Machine-learning estimates, not calculations

At the surrogate r²SCAN+rVV10 level, P-6m2 TaN(10-11) covered by Fm-3m Rh(100) shows a work of separation of 5.3 J/m².